Machine-learning estimates, not calculations

film of CsCl-type YAg(110) on orthorhombic RuB$_{2}$(100); ML-predicted r2SCAN+rVV10; work of separation 3.23 J/m²
film of hexagonal TiB$_{2}$(10$\bar{1}$2) on cubic BP(110); ML-predicted r2SCAN+rVV10 (remark: this method failed a lab check: work of separation); work of separation 2.66 J/m²
film of cubic K$_{2}$PdCl$_{6}$(100) on tetragonal HgCdTe$_{2}$(001) [zincblende (100)]; ML-predicted r2SCAN+rVV10; work of separation 0.24 J/m²
film of cubic YMg(100) on rhombohedral CdCN$_{2}$(01$\bar{1}$2); ML-predicted r2SCAN+rVV10 (remark: this method failed a lab check: work of separation); work of separation 2.35 J/m²
P63/mmc PtSb(10-11) on Fm-3m Fe3Al(100); ML-predicted r2SCAN+rVV10; work of separation 3.68 J/m²
film of cubic ScPt(111) on cubic ZrRh$_{3}$(100); ML-predicted r2SCAN+rVV10; work of separation 3.95 J/m²
film of body-centered cubic Mo(100) on hexagonal Nb$_{2}$GaC(0001); ML-predicted r2SCAN+rVV10; work of separation 4.88 J/m²
film of cubic TiC(100) on orthorhombic CaTi$_{2}$O$_{4}$(001); ML-predicted r2SCAN+rVV10; work of separation 2.02 J/m²
film of rhombohedral Ga$_{2}$O$_{3}$(10$\bar{1}$1) on cubic LaP(100); ML-predicted r2SCAN+rVV10; work of separation 1.4 J/m²
film of cubic PbTe(100) on cubic PbS(110); ML-predicted r2SCAN+rVV10; work of separation 0.47 J/m²
film of ReO3-type ScF$_{3}$(110) on cubic BaZrO$_{3}$(100); ML-predicted r2SCAN+rVV10; work of separation 0.67 J/m²
P63/mmc Sr(0001) on Pnma YF3(101); ML-predicted r2SCAN+rVV10 (remark: this method failed a lab check: work of separation); work of separation 0.69 J/m²
film of tetragonal Cu$_{2}$ZnGeSe$_{4}$(001) on layered hexagonal MgMoN$_{2}$(10$\bar{1}$2); ML-predicted r2SCAN+rVV10; work of separation 0.61 J/m²
film of tetragonal ZrAl$_{3}$(001) on cubic ZrMo$_{2}$(100); ML-predicted r2SCAN+rVV10; work of separation 3.71 J/m²
film of monoclinic Pd$_{7}$Se$_{2}$(001) on tetragonal SnO$_{2}$(100); ML-predicted r2SCAN+rVV10 (remark: this method failed a lab check: work of separation); work of separation 0.88 J/m²
film of orthorhombic PtGe$_{2}$(110) on rhombohedral KSmS$_{2}$(10$\bar{1}$4); ML-predicted r2SCAN+rVV10 (remark: this method failed a lab check: work of separation); work of separation 0.68 J/m²
CoAl(110) on CoSi2(111) (fluorite structure); ML-predicted r2SCAN+rVV10 (remark: this method has passed no lab check, and failed one on pairs that react); work of separation 3.65 J/m²
film of trigonal MgI$_{2}$(0001) on rhombohedral SbI$_{3}$(0001); ML-predicted r2SCAN+rVV10; work of separation 0.2 J/m²
film of tetragonal WO$_{3}$(001) on monoclinic BiVO$_{4}$(010); ML-predicted r2SCAN+rVV10; work of separation 0.5 J/m²
film of Cu3Au-type NbIr$_{3}$(111) on orthorhombic Al$_{4}$CO$_{4}$(010); ML-predicted r2SCAN+rVV10 (remark: this method failed a lab check: work of separation); work of separation 1.59 J/m²
film of tetragonal WSi$_{2}$(001) on hexagonal Zr$_{5}$Ge$_{3}$(10$\bar{1}$0); ML-predicted r2SCAN+rVV10; work of separation 4.17 J/m²
CuPd(110) on VSi-ended V3Si(001) (A15 structure); ML-predicted r2SCAN+rVV10 (remark: this method has passed no lab check, and failed one on pairs that react); work of separation 4.25 J/m²
P6/mmm NbB2(0001) on Pm-3m RuAl(111); ML-predicted r2SCAN+rVV10; work of separation 5.23 J/m²
film of face-centered cubic Th(100) on cubic SrF$_{2}$(111); ML-predicted r2SCAN+rVV10 (remark: this method failed a lab check: work of separation); work of separation 0.68 J/m²